Predictions of a model fitted to DFT for possibly hypothetical materials

With ML-r²SCAN, we obtain for Mg2ZrV in P4/mmm a modulus of rigidity of 36 GPa.